Learned estimates of DFT results for possibly hypothetical materials (not simulated directly).

When Ba₂TiO₇Si₂ClF (space group P2₁) is calculated with ML-DFT-r2SCAN, the crystal binding energy relative to isolated atoms is 6.2 eV atom⁻¹. When Mo2NaZnF6 (space group Fm-3m) is calculated with ML-DFT-r2SCAN, the crystal binding energy relative to isolated atoms is 4.2 eV atom⁻¹. When Hg3I2Br (space group I4/mmm) is calculated with ML-r²SCAN+rVV10, the crystal binding energy relative to isolated atoms is 1.7 eV atom⁻¹. We ran ML-DFT-r2SCAN on RhBi₃CrLa₂ (space group P-4m2) and found that its crystal binding energy relative to isolated atoms is 4.0 eV atom⁻¹. When BiPt₅Pd₄ (space group I4/mmm) is calculated with ML-r²SCAN+rVV10, the crystal binding energy relative to isolated atoms is 5.1 eV atom⁻¹. When AlPt₂Si (space group P4mm) is calculated with ML-DFT-r2SCAN, the crystal binding energy relative to isolated atoms is 5.7 eV atom⁻¹. When AgYSrTe₃ (space group Cmcm) is calculated with ML-r²SCAN+rVV10, the crystal binding energy relative to isolated atoms is 4.2 eV atom⁻¹. We ran ML-r²SCAN+rVV10 on Y₄PS (space group Cc) and found that its crystal binding energy relative to isolated atoms is 5.3 eV atom⁻¹.